Output of a DFT surrogate for possibly hypothetical materials (not calculations):

Calculations on CuO4Sr3 [R-3c, rhombohedral] with ML-r2SCAN+U yield a predicted energy band gap of 1.67 eV.